Learned estimates of DFT results for real and hypothetical materials

In3Zn on amorphous ZrO2 / ML-DFT (r2SCAN) (remark: a learned potential made the glass) / work of separation W_sep without relaxation 0.49 J/m²
Ru3Mo on amorphous HfO2 / ML-DFT (r2SCAN) (remark: a learned potential made the glass) / work of separation W_sep without relaxation 2.21 J/m²
crystalline Zr3Hf/amorphous ZrO2 / ML-DFT (r2SCAN) (remark: a learned potential made the glass) / work of separation W_sep without relaxation 4.42 J/m²
VW/amorphous HfO2 / ML-DFT (r2SCAN) (remark: a learned potential made the glass) / work of separation W_sep without relaxation 3.28 J/m²